Machine-learning estimates, not calculations

When Zn(i), q = 0 in In2O3 (bixbyite) is calculated with ML-r2SCAN, the rate-limiting migration barrier is 0.79 eV.

We ran estimated HSE06 on the Al-on-C substitution as a nearest neighbour of substitutional W on the Si site in 4H-SiC (remark: shallow levels aren't counted) and found that its 0/-1 charge-state transition energy above the VBM is 2.66 eV.

We ran surrogate HSE06 on the Al-on-Hf substitution as a nearest neighbour of the N_i defect in monoclinic HfO2 (remark: shallow levels aren't counted) and found that its transition level above valence band (+4/+2) is 0.43 eV.

When a fluorine interstitial beside boron substituting for carbon in cubic diamond (C) is calculated with ML-HSE06, the binding energy of the pair in charge state -2 is -1.4 eV.

We ran ML-predicted r2SCAN on the Ti interstitial [+3] in BeO (P63mc) (wurtzite) and found that its diffusion barrier is 2 eV.

When the +3 state of Mn interstitial in wurtzite ZnO is calculated with surrogate HSE06, the migration barrier is 0.95 eV.

We ran estimated HSE06 on Zn on Ga's site next to interstitial Fe in wurtzite GaN (P63mc) (remark: shallow levels aren't counted) and found that its +2/+1 level, VBM-referenced is 0.43 eV.

We ran surrogate HSE06 on Ni on Al's site next to Si on Al's site in 2H-AlN (remark: shallow levels aren't counted) and found that its ε(0/-1) above the valence band maximum is 4.49 eV.

When diffusing Ga interstitials [-1] in AlAs (F-43m) (zinc-blende) is calculated with surrogate HSE06, the migration barrier is 1.14 eV.

We ran ML-predicted HSE06 on a complex of one C atom in an interstitial position and the O_i defect at nearest-neighbour separation in diamond-cubic Ge (Fd-3m) and found that its binding energy of the pair in charge state +1 is 1.19 eV.

When Cl at an O site next to Y in place of one Hf atom in HfSiO4 (I41/amd) is calculated with ML-HSE06, the neutral binding energy is 6.67 eV.

We ran surrogate HSE06 on a nearest-neighbor pair of F at an O site and an Ag_Ga substitution in InGaZnO4 (P2/m) (an ordered alloy) and found that its energy lowering upon pairing, Ag_Ga(-2) + F_O(+1) → Ag_Ga–F_O(-1) is 1.3 eV.